# A fitted model's guesses

Task: estimate the ML-DFT-r2SCAN result for a stack with Sn oxide between amorphous SiO2 and amorphous HfO2 (remark: a learned potential made the glass; this method failed a lab check; the HfO2 is largely crystalline).
Answer: threshold voltage shift -0.016 V

Task: estimate the ML-r²SCAN+rVV10 result for the (01-15) surface of Y8Bi3AsTe4 (space group R-3m).
Answer: vacuum work function 3.25 eV

Q: What does ML-DFT-r2SCAN give for the (10-10) facet of Fe1 O6 Tc1 Zn1 (space group P-31c, trigonal) (from the bulk band edges)?
A: The ionisation energy is 7.05 eV.

Q: What does ML-r²SCAN with HSE06 band edges give for the VRh/InGaAs2(110) interface (remark: this method failed a lab check)?
A: The n-type Schottky barrier height is -0.06 eV.

Q: What does ML-DD-RSH-CAM give for Mg replacing Am in Am1 Nb1 O4 (space group Cmcm, orthorhombic) (remark: further charges may be stable)?
A: The transition level ε(1+/0) measured from the VBM is 1.54 eV.

Task: estimate the ML-r²SCAN+rVV10 with HSE06 band edges result for tetragonal AlInP2(100) [zincblende (110)]/cubic SiGe(110).
Answer: hole barrier from the film into the substrate -1.02 eV

Q: What does ML-HSE06 + SOC give for Ge/Si0.0625Ge0.9375 on Si0.75Ge0.25(001) (remark: this method failed a lab check)?
A: The hole barrier from the first layer into the second layer is 0.07 eV.

Task: estimate the ML-DFT-r2SCAN result for Cu2 Ni3 W1 (space group Cm, monoclinic).
Answer: intraband plasma frequency 3.75 eV

Task: estimate the ML-DFT-r2SCAN result for Y8CrCo15 (space group Immm).
Answer: heat of formation -0.06 eV/atom

Task: estimate the ML-r²SCAN+rVV10 with HSE06 band edges result for CuPd(110) on Si3N4(0001) (β-silicon nitride structure).
Answer: n-type Schottky barrier height 4.03 eV

Q: What does ML-r²SCAN+rVV10 with HSE06 band edges give for C2/m CuAl(001) on I4/mmm Bi2O2Se(112) (remark: this method failed a lab check)?
A: The n-type Schottky barrier height is -0.61 eV.

Task: estimate the ML-DFT-r2SCAN result for Nb1 P1 Re1 (space group Ima2, orthorhombic).
Answer: intraband plasma frequency 2.50 eV

Q: What does an ML model of a dielectric-dependent hybrid + SOC give for the interface of KNbO3 with BiScO3, coherently strained to (001)-oriented Ba0.5Pb0.5TiO3 (remark: this method failed a lab check)?
A: The electron barrier from the first layer into the second layer is 1.41 eV.

Task: estimate the ML-r²SCAN, quasi-harmonic to first order result for Cs1 Ge1 Ir2 Ru4 (space group P4/mmm, tetragonal).
Answer: average linear CTE at 300 K (r2SCAN) 11.4 10⁻⁶/K

Q: What does ML-DFT-r2SCAN give for Sc3NiAl3Ge2 (space group P-62m)?
A: The heat of formation is -0.79 eV/atom.

Q: What does ML-DFT-r2SCAN give for K7NaY4SiAu3 (space group Cmcm)?
A: The G-modulus is 5.6 GPa.

Q: What does ML-DFT-HSE06 give for Sb replacing Sn in Ag2 S2 Sn1 Te1 (space group Imm2, orthorhombic) (remark: further charges may be stable)?
A: The transition level ε(1+/0) measured from the VBM is 0.50 eV.

Q: What does ML-DFT-HSE06 give for Zn9Pd8S (space group P21/m)?
A: The predicted bandgap is 0.00 eV.

Task: estimate the ML-r²SCAN+rVV10 with HSE06 band edges result for a S-on-Bi antisite defect in Bi1 S3 Sc1 (space group Cmc2_1, orthorhombic) (growth conditions most conducive to defect formation) (remark: further charges may be stable).
Answer: formation energy for E_F in the middle of the band gap 0.95 eV

Q: What does ML-DFT-r2SCAN give for the (101) facet of Al5 Ge1 Sn2 (space group Cmmm, orthorhombic)?
A: The γ_surf is 0.57 J m-2.

Q: What does ML-DFT-r2SCAN give for a neutral vacancy on the Ge sublattice in Ge1 Nd2 O5 (space group P2_1/c, monoclinic) (in the germanium-rich limit)?
A: The ΔE_f is 8.19 eV.

Task: estimate the ML-DFT-r2SCAN result for LaTh2Ga3CuGe2 (space group P-62m).
Answer: bulk modulus 86 GPa

Task: estimate the ML-DFT-r2SCAN result for Ni4 Sc1 Sn6 (space group I-42m, tetragonal).
Answer: bulk modulus 102 GPa

Task: estimate the ML-DFT-r2SCAN result for the V3Rh/AlGaAs2(110) interface.
Answer: specific interfacial energy 1.02 J m-2